| crystal | symmetry | method | reflectance (550 nm) [%] |
|---|---|---|---|
| Hf-Ta-Ag-Ru compound Hf$_2$TaAg$_3$Ru$_3$ | Cmmm, #65 | ML-r²SCAN | 53 |
| Hf-Nb-Pd compound Hf$_2$Nb$_2$Pd | C2/m, #12 | ML-r²SCAN | 60 |
| manganese cobalt gold sulfide MnCo$_2$AuS | P4/mmm, #123 | ML-r²SCAN | 51 |
| titanium vanadium iridium oxide Ti$_9$V$_8$Ir$_4$O$_{36}$ | I4mm, #107 | ML-r2SCAN+U | 22 |